Estimates, from a fitted model

Table. ML-estimated band gap energy [eV].
Eu2 Mn1 S7 Te2: 1.24
Mn1 O6 Y2 Zn1: 2.22
Mg0.94Mn0.06O (P63mc): 5.57
Ca3 P4 Sn2: 1.23
BiP3(ZnO4)3: 4.03
Sr1.94Ba0.06Sc2O5: 5.37
Lu4 Na1 O12 Ta3: 3.42
Rb0.15K0.85SbS2: 1.92